ML-r²SCAN predicts that LaTi6In6 (Immm, No. 71) has a R(550 nm) of 52.0 %.
ML-r²SCAN+U and HSE06 predicts that Sr2AlGeRu2O10 (Pc, No. 7) has a maximum e_33 over all directions of 0.67 C m⁻².
ML-r²SCAN predicts that Sn2Sb2Se5 (P-3m1, No. 164) has a volume-normalised absorption cross-section of a small spherical particle in water over 400–700 nm of 7.90 μm²/μm³.
ML-HSE gives a boron-for-carbon substitution in SiC (F-43m, No. 216) (remark: further charges may be stable) an acceptor level (0/-1) below E_c of 1.51 eV.
ML-r²SCAN gives Y4RhGa3 (P31m, No. 157) a C13 of 47 GPa.
ML-r²SCAN gives YAu2Sb (P4/mmm, No. 123) an interband contribution to ε_2 at 0.75 eV of 37.5.
ML-r²SCAN+rVV10 gives RbPOS2 (Immm, No. 71) an E_ZPE of 56.3 meV/atom.
ML-r²SCAN gives ordered Cs0.5Na0.5SiCl3 (Pa-3, No. 205) an atomization energy per atom of 3.44 eV per atom.
ML-r²SCAN+rVV10 gives Cs3LaBr6 (C2/c, No. 15) (temp. 300 K) a frequency at 90% cumulative lattice thermal conductivity of 75 cm^-1.
ML-r²SCAN predicts that YZnAg2 (C2/c, No. 15) has a ρ_calc of 7.76 g/cm3.
ML-r²SCAN+rVV10 gives a-GeO2-TiO2-Al2O3 (molar ratio 88.2:9.2:2.6) (remark: a learned potential made the glass) an average bond length of 1.757 Å.
ML-r²SCAN+rVV10 and r²SCAN predicts that CdBeTe2 (Cm) has a magnitude of the piezoelectric charge constant under hydrostatic pressure of 0.48 pC/N.
ML-r²SCAN predicts that Mn5Co6Ru (Cmmm) has a N(E_F) of 0.627 per eV per atom.
ML-r²SCAN predicts that Na5Hf2F13 (C2/m, No. 12) has a phonon free energy at 1000 K of -299 meV/atom.
ML-r²SCAN shifted to the HSE06 gap predicts that ZnGe(PO4)2 (C2/m, No. 12) has an Abbe number of 71.
ML-r²SCAN gives BaCaCoNiB4 (P4/mmm, No. 123) a C66 of 75.8 GPa.